Sn2YHg5S6 (C2/m, #12) was studied in ML-r2SCAN, where its hole Fröhlich coupling constant equals 1.38.